Surrogate-model predictions

- Fm3̄m La (111) on a Pm3̄m PdCu₃ (111) substrate: estimated r²SCAN+rVV10 work of separation 2.92 J m⁻²
- R3̄m KNdTe₂ (101̄4) on a P4̄3m Cu₃TaSe₄ (110) substrate: estimated r²SCAN+rVV10 work of separation 0.65 J m⁻²
- Pt(111) on CaSnO3(001) (orthorhombic perovskite structure): estimated r²SCAN+rVV10 (remark: this method failed a lab check: a work of adhesion's change between two substrates) work of separation 1.64 J m⁻²
- P4/mbm Nb₃B₂ (111) on a Fm3̄m CaO (100) substrate: estimated r²SCAN+rVV10 (remark: this method failed a lab check: work of separation) work of separation 1.19 J m⁻²
- P6₃/mcm Zr₅Ge₃ (101̄0) on an Im3̄m Li (110) substrate: estimated r²SCAN+rVV10 work of separation 1.92 J m⁻²
- Pd (001) bonded to ZnGa₂O₄ (001) (spinel type): estimated r²SCAN+rVV10 (remark: this method failed a lab check: a work of adhesion's change between two substrates) work of separation 1.45 J m⁻²
- P-3m1 Ag2F(10-10) on P6/mmm YB2(10-11): estimated r²SCAN+rVV10 work of separation 2.76 J m⁻²
- Pnma Co₂Si (100) on an I4/mcm Ta₂Ni (211) substrate: estimated r²SCAN+rVV10 work of separation 5.91 J m⁻²
- AgMg (110) bonded to BaO-ended BaSnO₃ (001) (cubic perovskite type): estimated r²SCAN+rVV10 (remark: this method failed a lab check: a work of adhesion's change between two substrates) work of separation 0.74 J m⁻²
- Pm-3m HoMg(100) on C2/m Pt3Si(10-1): estimated r²SCAN+rVV10 work of separation 4.12 J m⁻²
- Pnma SrCaSn (001) on a R3̄c Fe₂O₃ (0001) substrate: estimated r²SCAN+rVV10 work of separation 2.82 J m⁻²
- Pnnm PtGe₂ (110) on a Fm3̄m NaF (100) substrate: estimated r²SCAN+rVV10 (remark: this method failed a lab check: work of separation) work of separation 0.2 J m⁻²
- Fd-3m HfMo2(110) on Ima2 Ca2Al2O5(010): estimated r²SCAN+rVV10 (remark: this method failed a lab check: work of separation) work of separation 2.44 J m⁻²
- I4/mmm Y2BiO2(103) on Cmcm YGe3(010): estimated r²SCAN+rVV10 work of separation 1.55 J m⁻²
- P2/c LuTaO4(010) on I-42d CaGeN2(110): estimated r²SCAN+rVV10 work of separation 1.49 J m⁻²
- P6₃/mmc Be (0001) on a Fm3̄m NbC (100) substrate: estimated r²SCAN+rVV10 work of separation 2.16 J m⁻²
- Pnma Pt₃Ge₂ (001) on a R3̄m SrSn₂As₂ (0001) substrate: estimated r²SCAN+rVV10 work of separation 0.8 J m⁻²
- P4/mcc NbTe₄ (100) on a Ccce AuSn₄ (110) substrate: estimated r²SCAN+rVV10 work of separation 0.62 J m⁻²
- TiN(001) on Sr-ended SrVO3(001) (cubic perovskite structure): estimated r²SCAN+rVV10 (remark: this method has passed no lab check, and failed one on pairs that react) work of separation 0.93 J m⁻²
- R3̄m YOF (0001) on a R3̄m TlErS₂ (0001) substrate: estimated r²SCAN+rVV10 work of separation 0.21 J m⁻²
- I4/mcm Hf2Si(101) on Fd-3m LaMg2(110): estimated r²SCAN+rVV10 work of separation 2.28 J m⁻²
- Pnnm NiSb₂ (010) on an I4̄2m Ag₂BaGeS₄ (110) substrate: estimated r²SCAN+rVV10 (remark: this method failed a lab check: work of separation) work of separation 0.83 J m⁻²
- Ir (001) bonded to BaSO₄ (100) (baryte type): estimated r²SCAN+rVV10 (remark: this method failed a lab check: a work of adhesion's change between two substrates) work of separation 0.7 J m⁻²
- I4/m Ti4O5(101) on R-3m YOF(01-12): estimated r²SCAN+rVV10 (remark: this method failed a lab check: work of separation) work of separation 1.86 J m⁻²
- Fm3̄m Ac (100) on an I4̄ Ni₃P (100) substrate: estimated r²SCAN+rVV10 work of separation 3.09 J m⁻²
- Bi (0001) bonded to ReO₃ (110) (rhenium trioxide type): estimated r²SCAN+rVV10 (remark: this method has passed no lab check, and failed one on pairs that react) work of separation 0.4 J m⁻²
- P6₃/mmc Ta₂AlC (0001) on an I4/mmm MoSi₂ (101) substrate: estimated r²SCAN+rVV10 work of separation 4.82 J m⁻²
- Pmmn Cu₃Al (001) on a P4/mmm CuAu (110) substrate: estimated r²SCAN+rVV10 work of separation 2.86 J m⁻²
- Pbcn Mo₂C (101) on a Fm3̄m PrH₂ (111) substrate: estimated r²SCAN+rVV10 work of separation 2.73 J m⁻²
- Pnma PtSi (011) on an I4₁22 CdAs₂ (110) substrate: estimated r²SCAN+rVV10 (remark: this method failed a lab check: work of separation) work of separation 1.18 J m⁻²
- P6₃/mmc Tc (101̄0) on a Cmcm CrB (111) substrate: estimated r²SCAN+rVV10 work of separation 4.68 J m⁻²
- P6₃/mmc Mg (0001) on a P6/mmm NdGa₂ (0001) substrate: estimated r²SCAN+rVV10 work of separation 1.73 J m⁻²